# A fitted model's guesses (not first-principles results)

monoclinic Li2LuYTe4 (P2/m) by ML-r2SCAN and r2SCAN+rVV10 → low-frequency dielectric constant 19.7
Ta4FeC2 (Cmcm) by ML-DFT (r2SCAN) → ρ(300 K) 51 micro-ohm cm
BaMnSe2 (Cmcm) by ML-r2SCAN+rVV10 → bulk modulus 42.8 GPa
rhombohedral ordered Hg0.5Cd0.5O (R-3m), In(Cd) center by ML-hybrid DFT (HSE06) (remark: further charges may be stable) → trap level E_t − E_v (+/0) 1.82 eV
V2B3 on GaP(001) by ML-r2SCAN with HSE06 band edges (remark: this method failed a lab check) → Schottky barrier to the conduction band 1.17 eV
CuZn(110)/antifluorite-structured Li2O(111) by ML-r2SCAN+rVV10 with HSE06 band edges → Schottky barrier to the conduction band 5.25 eV
Pd(111) on Hf-ended SrHfO3(010) (orthorhombic perovskite structure) by ML-r2SCAN+rVV10 (remark: this method failed a lab check) → work of separation W_sep 1.46 J m-2
monoclinic AlAs3O9 (Cc) by ML-DFT (r2SCAN) → low-frequency dielectric constant 6.7
trigonal MgSnSe2 (P3m1), N(Se) center, in the growth that favours it most by ML-r2SCAN+rVV10 with HSE06 band edges (remark: further charges may be stable) → formation energy (E_F = E_g/2) 1.55 eV
TeSe5 (C2), N on Se's site, in the growth that favours it most by ML-r2SCAN+rVV10 with HSE06 band edges (remark: further charges may be stable) → formation energy (E_F = E_g/2) 3.33 eV
cubic ZrPtAl (F-43m), V(Pt)^{×} center, Pt-rich by ML-DFT (r2SCAN) → formation enthalpy 3.46 eV
NiAl(110)/litharge-structured PbO(001) by ML-r2SCAN+rVV10 (remark: this method failed a lab check) → work of separation W_sep 0.55 J m-2
Ba8O21 (P-1), (010) surface by ML-r2SCAN+U → surface energy γ 0.37 J m-2
YBeFeRe3Ge2Mo3 (Amm2) by ML-DFT (r2SCAN) → bulk modulus 213 GPa
hexagonal YB2 (yttrium diboride) (P6/mmm) by ML-r2SCAN+rVV10, from the Fermi surface → average plasma frequency 5.41 eV
amorphous SiO2/HfO2 gate stack with 75% P–25% Li oxide dipole layer by ML-DFT (r2SCAN) (remark: a learned potential made the glass; this method failed a lab check; the HfO2 is largely crystalline) → gate threshold voltage shift -0.706 V